Properties predicted by machine learning:

We ran ML-r2SCAN+rVV10 on NaAgRe<sub>2</sub>O<sub>8</sub> (#12) and found that its B<sub>0</sub> is 34 GPa.
We ran ML-r2SCAN+U on Cu4Co2O5 (Pc) and found that its shear modulus is 31 GPa.
When monolayer SnS on NiTe2 is calculated with ML-r2SCAN+rVV10 with HSE06 band edges (remark: this method failed a lab check), the n-type SBH is 1.2 eV.
We ran ML-r2SCAN+rVV10 on amorphous Ge–As–Se (40 at.% Ge, 14 at.% As and 46 at.% Se) (remark: a learned potential made the glass) and found that its ρ is 4.7 g/cm³.
We ran ML-r2SCAN+rVV10 on the (20-21) surface of BaUHfS6 (P-31c) (from the bulk band edges) and found that its valence band maximum below the vacuum level is 6.2 eV.
We ran ML-r2SCAN meta-GGA on Fe<sub>4</sub>GaAl<sub>5</sub> (#123) and found that its shear modulus is 78 GPa.
When TmPtGa3 (I4mm) is calculated with ML-r2SCAN+rVV10 (remark: 4f levels left out), the estimated band gap is 0.0 eV.
When Ir<sub>2</sub>B(10-10) surface (#194) is calculated with an ML model of the study of adsorption in HSE06 (starting from r2SCAN's structures), the E<sub>ads</sub>(H) from HSE06 is -0.8 eV.
We ran ML-r2SCAN meta-GGA on AgMgGaF<sub>6</sub> (#74) and found that its valence-band hole effective mass is 16 m₀.
When 1L-ZrS<sub>3</sub> in contact with Au(110) is calculated with ML-r2SCAN+rVV10, the W<sub>ad</sub> (unrelaxed) is 0.7 J m⁻².
We ran ML-r2SCAN meta-GGA on Tl<sub>3</sub>Sc<sub>5</sub>O<sub>12</sub> (#148) and found that its valence-band hole effective mass is 3.2 m₀.
We ran ML-r2SCAN meta-GGA on a Mg/CdSe(0001) stack and found that its areal energy density of the interface is -1.3 J m⁻².
We ran ML-r2SCAN meta-GGA on Na<sub>3</sub>Y<sub>3</sub>Po<sub>3</sub>Bi<sub>4</sub>O<sub>18</sub> (#62) and found that its static dielectric constant κ is 20.
When Zr<sub>13</sub>S<sub>24</sub> (#2) is calculated with ML-r2SCAN meta-GGA, the E<sub>f</sub> is -1.8 eV/atom.
We ran ML-r2SCAN meta-GGA on CaYRhIr (#164) and found that its B<sub>0</sub> is 77 GPa.
When the point defect Zn<sub>S</sub> in Zn<sub>7</sub>Be<sub>8</sub>RhS<sub>16</sub> (#1) (in the growth that favours it most) is calculated with ML-r2SCAN with HSE06 band edges (remark: further charges may be stable), the E<sub>form</sub> (E<sub>F</sub> at midgap) is 3.3 eV.